{"compound": "Ag3Sb contact to 6H-SiC(000-1)", "method": "ML-r2SCAN", "specific interfacial energy [J m-2]": 1.81}
{"compound": "La4Rh3 contact to Si(100)", "method": "ML-r2SCAN", "specific interfacial energy [J m-2]": -0.36}
{"compound": "Zr2Si contact to InAs(110)", "method": "ML-r2SCAN", "specific interfacial energy [J m-2]": 0.24}
{"compound": "Nb3In contact to 6H-SiC(0001)", "method": "ML-r2SCAN", "specific interfacial energy [J m-2]": 1.30}
{"compound": "Fe contact to 4H-SiC(0001)", "method": "ML-r2SCAN", "specific interfacial energy [J m-2]": 4.31}
{"compound": "YS contact to β-Ga2O3(100)", "method": "ML-r2SCAN", "specific interfacial energy [J m-2]": -3.15}
{"compound": "MnSi contact to ZnO(10-10)", "method": "ML-r2SCAN", "specific interfacial energy [J m-2]": 2.05}
{"compound": "ZrNi on ZnO(10-10)", "method": "ML-r2SCAN", "specific interfacial energy [J m-2]": -2.93}
{"compound": "Nb3Au contact to InGaP2(001)", "method": "ML-r2SCAN", "specific interfacial energy [J m-2]": -0.05}
{"compound": "VAu2 contact to GaSb(100)", "method": "ML-r2SCAN", "specific interfacial energy [J m-2]": 0.59}
{"compound": "CoGa contact to BAs(001)", "method": "ML-r2SCAN", "specific interfacial energy [J m-2]": 0.95}
{"compound": "WC on Si(001)", "method": "ML-r2SCAN", "specific interfacial energy [J m-2]": 2.56}
{"compound": "IrSn contact to Ge(111)", "method": "ML-r2SCAN", "specific interfacial energy [J m-2]": 0.42}
{"compound": "Tl on 3C-SiC(110)", "method": "ML-r2SCAN", "specific interfacial energy [J m-2]": 2.50}
{"compound": "Rh2Si contact to ZnO(10-10)", "method": "ML-r2SCAN", "specific interfacial energy [J m-2]": 1.25}
{"compound": "Pd2Si on ZnO(000-1)", "method": "ML-r2SCAN", "specific interfacial energy [J m-2]": 0.21}
{"compound": "LaC2 contact to Ge(100)", "method": "ML-r2SCAN", "specific interfacial energy [J m-2]": -0.15}
{"compound": "TaC contact to Cd2SeTe(110)", "method": "ML-r2SCAN", "specific interfacial energy [J m-2]": 1.26}
{"compound": "CoGa3 contact to CdS(0001)", "method": "ML-r2SCAN", "specific interfacial energy [J m-2]": 0.50}
{"compound": "BaGe6 contact to diamond(110)", "method": "ML-r2SCAN", "specific interfacial energy [J m-2]": 3.57}
{"compound": "Sc contact to BP(001)", "method": "ML-r2SCAN", "specific interfacial energy [J m-2]": -1.37}
{"compound": "Pt5Ga3 on InP(001)", "method": "ML-r2SCAN", "specific interfacial energy [J m-2]": 0.49}
{"compound": "ScIr2 on GaN(000-1)", "method": "ML-r2SCAN", "specific interfacial energy [J m-2]": 0.88}
{"compound": "Hf2Au contact to Ge(100)", "method": "ML-r2SCAN", "specific interfacial energy [J m-2]": 0.35}
{"compound": "PtTe contact to 4H-SiC(000-1)", "method": "ML-r2SCAN", "specific interfacial energy [J m-2]": 0.73}
{"compound": "NbZn3 contact to InP(110)", "method": "ML-r2SCAN", "specific interfacial energy [J m-2]": 0.87}
{"compound": "Pd5B2 contact to O-terminated diamond(111)", "method": "ML-r2SCAN", "specific interfacial energy [J m-2]": -2.73}
{"compound": "Nb5Sb4 contact to AlGaN2(0001)", "method": "ML-r2SCAN", "specific interfacial energy [J m-2]": 1.41}
{"compound": "Yb3Ge5 on α-Ga2O3(0001)", "method": "ML-r2SCAN", "specific interfacial energy [J m-2]": -2.74}
{"compound": "GdSi2 contact to ZnS(001)", "method": "ML-r2SCAN", "specific interfacial energy [J m-2]": -0.85}
{"compound": "Mn2Ga5 contact to Si(100)", "method": "ML-r2SCAN", "specific interfacial energy [J m-2]": 1.63}
{"compound": "NiSi2 contact to 3C-SiC(110)", "method": "ML-r2SCAN", "specific interfacial energy [J m-2]": 1.98}